1. Rh(111) on B-ended ZrB2(0001) (aluminium diboride structure): ML-r2SCAN+rVV10 (remark: this method failed a lab check) interfacial work of separation 5.4 J/m^2
2. orthorhombic SrSn2O5 (P212121): ML-HSE predicted band gap Eg 3.5 eV
3. trigonal CoNiGaGe2 (P3m1), migration of the nickel interstitial, path: the easiest: ML-r2SCAN on a learned potential's paths migration energy barrier 0.8 eV
4. orthorhombic iron trigallide (Pmmm): ML-r²SCAN predicted band gap Eg 0.2 eV